Machine-learning estimates, not calculations

film of rhombohedral RbHoO2(10-11) on rhombohedral RbDyO2(10-11) by ML-predicted r²SCAN+rVV10 → work of separation per unit area 1.7 J/m^2
Im-3m Mo(111) on P-6m2 ZrTe(11-20) by ML-predicted r²SCAN+rVV10 → work of separation per unit area 2.8 J/m^2
film of cubic FeCo(110) on cubic SiC2N4(110) by ML-predicted r²SCAN+rVV10 (remark: this method failed a lab check: work of separation) → work of separation per unit area 0.8 J/m^2
film of orthorhombic Mo2C(010) on orthorhombic SrCaSn(100) by ML-predicted r²SCAN+rVV10 (remark: this method failed a lab check: work of separation) → work of separation per unit area 2 J/m^2
film of rhombohedral AlF3(10-14) on cubic SiC2N4(110) by ML-predicted r²SCAN+rVV10 → work of separation per unit area 0.8 J/m^2
film of hexagonal Mg(0001) on orthorhombic RuAl2(001) by ML-predicted r²SCAN+rVV10 (remark: this method failed a lab check: work of separation) → work of separation per unit area 2.1 J/m^2
Fm-3m Pt(111) on I4/mcm Nb5Si3(110) by ML-predicted r²SCAN+rVV10 → work of separation per unit area 5.3 J/m^2
ZrSi(210) (FeB structure) with a Pt3Sn(111) overlayer by ML-predicted r²SCAN+rVV10 (remark: this method has passed no lab check, and failed one on pairs that react) → interface separation energy 3.4 J/m^2
film of hexagonal Ti(10-11) on tetragonal IrO2(101) by ML-predicted r²SCAN+rVV10 → work of separation per unit area 6.7 J/m^2
film of cubic Cu3TaS4(100) on hexagonal GaN(11-20) by ML-predicted r²SCAN+rVV10 → work of separation per unit area 1.2 J/m^2
Pn-3m Cu2O(111) on P3121 Se(10-10) by ML-predicted r²SCAN+rVV10 → work of separation per unit area 0.8 J/m^2
P-3m1 PtSe2(0001) on Fm-3m PbS(111) by ML-predicted r²SCAN+rVV10 (remark: this method failed a lab check: work of separation) → work of separation per unit area 0.3 J/m^2